Estimated by a model fitted to DFT

{"compound": "Hf₃Al₃C₅(0001) on SrCl₂(111)", "method": "ML-predicted r²SCAN+rVV10", "remark": "this method failed a lab check: work of separation", "work of separation [J m-2]": 0.73}